{"formula": "(201)-oriented tetragonal Ba₂Ni₂Bi surface", "sg": "P4/mbm, tetragonal", "xc": "ML-r2SCAN+rVV10", "surface energy [J/m²]": 0.58}
{"formula": "(0001)-oriented rhombohedral V₂CTe₂ surface", "sg": "R3̄m, rhombohedral", "xc": "ML-r2SCAN+rVV10", "surface energy [J/m²]": 0.19}